Learned estimates of DFT results for possibly hypothetical materials (not calculations).

Hg4TeSBr4 (space group I4/mmm, #139); ML-r²SCAN+rVV10; predicted band-gap energy (incl. SOC) 1.50 eV